Estimates for ideal, clean interfaces

ML-predicted r²SCAN+rVV10 run on Pm-3n V3Sn(111) on Pm-3m NdZn(100) finished: ideal work of separation (W_sep) = 3.13 J m-2
ML-predicted r²SCAN+rVV10 run on VTc (111)/hexagonal C (0001) interface finished: ideal work of separation (W_sep) = 1.38 J m-2
ML-predicted r²SCAN+rVV10 run on HfGe₂ (010)/TbAs (100) interface finished: ideal work of separation (W_sep) = 1.54 J m-2
ML-predicted r²SCAN+rVV10 run on V₂C (110)/ScAlO₃ (001) interface (remark: this method failed a lab check: work of separation) finished: ideal work of separation (W_sep) = 2.6 J m-2
ML-predicted r²SCAN+rVV10 run on Cmcm Y3Ge4(001) on F-43m CuBr(110) (remark: this method failed a lab check: work of separation) finished: ideal work of separation (W_sep) = 1.32 J m-2
ML-predicted r²SCAN+rVV10 run on Ir₂P (100)/Zr₂InN (0001) interface finished: ideal work of separation (W_sep) = 6.49 J m-2
ML-predicted r²SCAN+rVV10 run on CuAlSe₂ (101)/KH (110) interface finished: ideal work of separation (W_sep) = 0.86 J m-2
ML-predicted r²SCAN+rVV10 run on Ni₃S₂ (10-11)/Nb₂AlC (0001) interface finished: ideal work of separation (W_sep) = 3.71 J m-2
ML-predicted r²SCAN+rVV10 run on Bi₂Al₄O₉ (001)/Ag₂ZnSnS₄ (001) interface finished: ideal work of separation (W_sep) = 0.59 J m-2
ML-predicted r²SCAN+rVV10 run on VN (100)/Ba₂ZnN₂ (001) interface (remark: this method failed a lab check: work of separation) finished: ideal work of separation (W_sep) = 1 J m-2
ML-predicted r²SCAN+rVV10 run on NiAl (111)/Re (0001) interface finished: ideal work of separation (W_sep) = 4.22 J m-2
ML-predicted r²SCAN+rVV10 run on Cmc21 WP2(010) on I4/mmm Ba4As2O(001) (remark: this method failed a lab check: work of separation) finished: ideal work of separation (W_sep) = 1.17 J m-2